| Formula | Functional | Remark | n-type Schottky barrier [eV] |
|---|---|---|---|
| ScPt (110) [Pm-3m] contact on Ba2ZnBi2 (010) [Ibam] | ML-r2SCAN+rVV10 with HSE06 band edges | this method failed a lab check | 0.11 |
| YSi2 (001) [I4_1/amd] contact on In6S7 (100) [P2_1/m] | ML-r2SCAN+rVV10 with HSE06 band edges | this method failed a lab check | 0.29 |
| P63/mmc Nb2AlC(0001) on R-3m Th3N4(0001) | ML-r2SCAN+rVV10 with HSE06 band edges | this method failed a lab check | 0.43 |
| TiGe2 (010) [Fddd] contact on SnO2 (100) [P4_2/mnm] | ML-r2SCAN+rVV10 with HSE06 band edges | this method failed a lab check | -0.41 |
| TaC (100) [Fm-3m] contact on Cu2ZnGeS4 (001) [I-42m] | ML-r2SCAN+rVV10 with HSE06 band edges | this method failed a lab check | 0.44 |
| Ir (100) [Fm-3m] contact on Bi4O7 (110) [P-1] | ML-r2SCAN+rVV10 with HSE06 band edges | this method failed a lab check | 0.81 |
| WB2 (0001) [P6_3/mmc] contact on CdTe (100) [F-43m] | ML-r2SCAN+rVV10 with HSE06 band edges | this method failed a lab check | 0.41 |
| P63/mmc Hf(0001) on F-43m BAs(110) | ML-r2SCAN+rVV10 with HSE06 band edges | this method failed a lab check | 1.10 |
| I4/mcm Ta2Si(211) on F-43m BP(110) | ML-r2SCAN+rVV10 with HSE06 band edges | this method failed a lab check | 1.17 |
| Hf3Al3C5 (0001) [P6_3/mmc] contact on InGaP2 (100) [P-4m2] [zincblende (110)] | ML-r2SCAN+rVV10 with HSE06 band edges | this method failed a lab check | 1.00 |
| LaCuO3 (01-12) [R-3c] contact on BaO (100) [Fm-3m] | ML-r2SCAN+rVV10 with HSE06 band edges | this method failed a lab check | 2.12 |
| Au (111) [Fm-3m] contact on InP (111)A [F-43m], lattice match 4 | ML-r2SCAN+rVV10 with HSE06 band edges | this method failed a lab check | 0.65 |
| Hf2Si (001) [I4/mcm] contact on BaO (100) [Fm-3m], lattice match 2 | ML-r2SCAN+rVV10 with HSE06 band edges | this method failed a lab check | -0.08 |
| Mo2N (001) [I4_1/amd] contact on HfO2 (010) [Pbca] | ML-r2SCAN+rVV10 with HSE06 band edges | this method failed a lab check | 1.63 |
| Hf (10-11) [P6_3/mmc] contact on NaCl (110) [Fm-3m] | ML-r2SCAN+rVV10 with HSE06 band edges | this method failed a lab check | 1.09 |
| Pd2Si (10-10) [P-62m] contact on CsGeI3 (11-20) [R3m] | ML-r2SCAN+rVV10 with HSE06 band edges | this method failed a lab check | 0.65 |